Approximate values from a learned model (not first-principles results):

We ran ML-PBEsol+SOC on SrRhGe3 [I4mm] and found that its electrical resistivity at 300 K is 26.8 μΩ·cm.
We ran ML-r2SCAN on amorphous Si75Ta25 oxynitride with 14% N (remark: a learned potential made the glass) and found that its form. energy is -2.59 eV/atom.
We ran ML-r2SCAN+rVV10 on double-layer WAg2Se4 (remark: this method failed a lab check) and found that its work of adhesion is 0.280 J m-2.
We ran ML-r2SCAN+rVV10 on non-crystalline Nb43S57 (remark: a learned potential made the glass) and found that its ρ is 5.09 g/cm^3.
We ran ML-r2SCAN+rVV10 on non-crystalline In2O3-GeO2-WO3-Lu2O3 (24.8 mol% GeO2, 20.2 mol% WO3 and 4.7 mol% Lu2O3, balance In2O3) (remark: a learned potential made the glass) and found that its energy of formation from the elements is -1.97 eV/atom.
When the (118) surface of ScAl7N8 [P-4m2] is calculated with ML-r2SCAN, the ionization potential is 5.22 eV.
We ran ML-DD-RSH-CAM on a carbon atom occupying an oxygen lattice site (C_O) in yttrium oxide (Y2O3) [P-3m1] (remark: further charges may be stable) and found that its acceptor level (0/−1) above Ev is 3.84 eV.
We ran ML-r2SCAN on paired Al-on-Co and Co-on-Al antisites in cobalt aluminide (CoAl) [P-3c1] (charge: 0) and found that its swap energy ΔE_swap for two nearby atoms is 2.02 eV.